Learned estimates of DFT results for materials that may not exist

At the ML-r2SCAN with HSE06 band edges level, a zirconium-on-lanthanum substitution in lanthanum tin sulfide (La₂SnS₅) (Pbam, No. 55) (under the most favorable growth conditions for the defect) (remark: further charges may be stable) shows a formation energy ΔEf with the Fermi level at the center of the bandgap of 0.47 eV.
According to ML-r²SCAN, Au₃Cr/Al₂O₃, with 4.5 interfacial O atoms per nm² (remark: a learned potential made the glass) has an unrelaxed W_sep of 2.30 J/m^2.
According to an ML model of the study of adsorption in HSE06+D4 (starting from r2SCAN's structures), the (100) surface of KRbCe2V2O10 (C2/c) has an adsorption energy ΔE_F calculated with HSE06+D4 of 1.52 eV.
According to ML-r²SCAN, barium carbide (Ba₂C) (Pnma, No. 62) has a directionally averaged lattice thermal conductivity κl at 300 K for a monoisotopic composition (Peierls–Boltzmann equation, r2SCAN) of 1.29 W/(m·K).
According to ML-HSE06 with spin-orbit coupling where it matters, averaged at 300 K, over all directions, AgCdBiS3 (Pnma) (carriers: holes) has an average effective mass of holes with the HSE06 hybrid functional of 1.07 mₑ.
According to ML-r²SCAN, C₃₇Ge₃₅ (P4̄m2, No. 115) has a predicted VBM–CBM gap of 1.38 eV.
According to ML-r²SCAN, the Li-Hg compound Li₇Hg (Fm3̄m, No. 225) has an elastic shear modulus of 7.0 GPa.
At the ML-HSE level, CaLu₄NaO₈Tl (P2/c, No. 13) shows a predicted VBM–CBM gap of 3.61 eV.
At the ML-r2SCAN+rVV10 level, Y4Se3S (P4/mmm) shows a free-carrier plasma frequency of 5.46 eV.
At the ML-DD-RSH-CAM with spin-orbit coupling level, BaCaHfO₆Sn (F4̄3m, No. 216) shows a predicted VBM–CBM gap of 7.10 eV.
According to an ML model of a dielectric-dependent hybrid+SOC, β-AlGaO3/β-Al2O3 on β-Ga2O3(001) (remark: this method failed a lab check) has a band offset CBM(β-Al₂O₃) − CBM(β-AlGaO₃) of 0.91 eV.
At the ML-r²SCAN level, ScPtGa5 (P4/mmm) shows a predicted VBM–CBM gap of 0.00 eV.